Estimated by a model fitted to DFT

formula; case; method; result
orthorhombic Si2N2O; Te_O-Cl_i complex; surrogate HSE06; complex binding energy for total charge +1 1.26 eV
silicon; Ge on Si's site next to interstitial Cl; ML-HSE06; binding energy at E_F = the conduction band's bottom -0.05 eV